Machine-learning estimates, not calculations

{"compound": "Fd-3m LuIr2(110) on Fm-3m Pd(110)", "method": "ML-r2SCAN+rVV10", "work of separation [J/m²]": 4.04}
{"compound": "Pm-3m YbHg(110) on I4/mcm Zr2Ni(211)", "method": "ML-r2SCAN+rVV10", "work of separation [J/m²]": 2.41}
{"compound": "P4/nmm PbClF(001) on F-43m InP(110)", "method": "ML-r2SCAN+rVV10", "work of separation [J/m²]": 0.41}
{"compound": "film of hexagonal Hf5Al3N(10-10) on hexagonal InGaO3(0001)", "method": "ML-r2SCAN+rVV10", "remark": "this method failed a lab check: work of separation", "work of separation [J/m²]": 2.9}
{"compound": "I4/mmm Pa(110) on R-3c Al2O3(0001)", "method": "ML-r2SCAN+rVV10", "remark": "this method failed a lab check: work of separation", "work of separation [J/m²]": 2.23}
{"compound": "film of cubic Bi2Ru2O7(111) on rhombohedral BiI3(0001)", "method": "ML-r2SCAN+rVV10", "remark": "this method failed a lab check: work of separation", "work of separation [J/m²]": 0.57}
{"compound": "R-3m Bi(0001) on P-3m1 AgScSe2(10-12)", "method": "ML-r2SCAN+rVV10", "remark": "this method failed a lab check: work of separation", "work of separation [J/m²]": 0.44}
{"compound": "film of orthorhombic Ni2Si(101) on orthorhombic Au2O3(110)", "method": "ML-r2SCAN+rVV10", "remark": "this method failed a lab check: work of separation", "work of separation [J/m²]": 4.65}
{"compound": "P4/mmm NbIr(101) on Fm-3m Xe(111)", "method": "ML-r2SCAN+rVV10", "remark": "this method failed a lab check: work of separation", "work of separation [J/m²]": 0.28}
{"compound": "film of tetragonal VNi3(112) on monoclinic Ni3Sn4(100)", "method": "ML-r2SCAN+rVV10", "work of separation [J/m²]": 3.19}
{"compound": "Pnma ThS2(011) on P42/mnm MnF2(100)", "method": "ML-r2SCAN+rVV10", "work of separation [J/m²]": 0.95}
{"compound": "film of hexagonal Ru(0001) on trigonal SrMg2N2(10-11)", "method": "ML-r2SCAN+rVV10", "remark": "this method failed a lab check: work of separation", "work of separation [J/m²]": 1.63}
{"compound": "film of hexagonal TaB2(0001) on hexagonal Sc5Ge3(0001)", "method": "ML-r2SCAN+rVV10", "work of separation [J/m²]": 3.83}
{"compound": "P63/mmc Na3Sb(10-10) on P63/mmc MoS2(0001)", "method": "ML-r2SCAN+rVV10", "work of separation [J/m²]": 0.38}
{"compound": "interface between W(110) and Si2N2O(110) (sinoite type)", "method": "ML-r2SCAN+rVV10", "remark": "this method failed its lab check", "work of separation [J/m²]": 2.43}
{"compound": "film of cubic Ta(100) on tetragonal BiOF(001)", "method": "ML-r2SCAN+rVV10", "remark": "this method failed a lab check: work of separation", "work of separation [J/m²]": 1.43}
{"compound": "film of tetragonal VNi3(112) on rhombohedral Ba3V2O8(0001)", "method": "ML-r2SCAN+rVV10", "remark": "this method failed a lab check: work of separation", "work of separation [J/m²]": 0.91}
{"compound": "interface between Ni(111) and ZrO2(110) (polar orthorhombic hafnia structure)", "method": "ML-r2SCAN+rVV10", "remark": "this method failed a lab check: a work of adhesion's change between two substrates", "work of separation [J/m²]": 1.78}
{"compound": "P63/m Nb3Te4(10-10) on P213 RhSi(100)", "method": "ML-r2SCAN+rVV10", "work of separation [J/m²]": 1.62}
{"compound": "Cmcm CrB(010) on Fm-3m Li2S(111)", "method": "ML-r2SCAN+rVV10", "remark": "this method failed a lab check: work of separation", "work of separation [J/m²]": 1.01}
{"compound": "interface between Ag(001) and NbC(110) (rock salt type)", "method": "ML-r2SCAN+rVV10", "remark": "this method has passed no lab check, and failed one on pairs that react", "work of separation [J/m²]": 2.37}
{"compound": "film of tetragonal MgGeAs2(100) on monoclinic YNbO4(010)", "method": "ML-r2SCAN+rVV10", "work of separation [J/m²]": 0.58}
{"compound": "film of cubic Pd3Sn(100) on cubic Co2MnSi(211)", "method": "ML-r2SCAN+rVV10", "work of separation [J/m²]": 3.82}
{"compound": "R-3m Y2C(10-14) on P6/mmm LaZn5(10-10)", "method": "ML-r2SCAN+rVV10", "work of separation [J/m²]": 2.15}